Neural-network predictions for materials that may not exist (not first-principles results).

With ML-r2SCAN+rVV10, we obtain for amorphous Hf59Al23Si18 oxynitride with 59% N (remark: a learned potential made the glass) a formation energy of -2.28 eV atom⁻¹.
With ML-HSE06, we obtain for Na2CaF4 in I422, #97 an estimated E_gap of 8.73 eV.
With an ML model of a dielectric-dependent hybrid + SOC, we obtain for the Ba0.5Pb0.5Zr0.25Hf0.75O3/SrHfO3 heterojunction (substrate: LaAlO3(001)) (remark: this method failed a lab check) an Ev(Ba0.5Pb0.5Zr0.25Hf0.75O3) - Ev(SrHfO3) of 1.05 eV.
Calculations on an InPO4(111) slab in Cmcm, #63 with ML-r2SCAN yield a surface energy σ of 0.91 J/m^2.
With ML-r2SCAN, we obtain for Zn2Zr in Cmcm, #63 a bulk modulus K of 109 GPa.
Calculations on LiMg6Al2InO11 in P4/mmm, #123 with ML-r2SCAN yield an enthalpy of formation of -2.84 eV atom⁻¹.
Calculations on a neutral O vacancy in NiPd2O6 in P321 (O-rich) with ML-r2SCAN yield a formation energy of 1.38 eV.
With ML-r2SCAN with HSE06 band edges, we obtain for the Ge (111)/ScPt interface (remark: this method failed a lab check) a barrier height ΦBn of 0.35 eV.
With ML-r2SCAN, we obtain for Li12Ca3Hf2Ti7N18 in C2/m, #12 an elastic shear modulus of 123 GPa.
With ML-r2SCAN, we obtain for BiVSiO6 in I-42d an elastic shear modulus of 45.7 GPa.
With ML-r2SCAN with HSE06's shift, we obtain for amorphous Te-Si-As-S (33 at.% Si, 11 at.% As and 9 at.% S, balance Te) (remark: a learned potential made the glass; this method failed a lab check) an estimated Tauc gap of 1.22 eV.
Calculations on Tl2ScNpS4 in P2/m, #10 with ML-r2SCAN+rVV10 yield an electron effective mass of 1.02 m_0.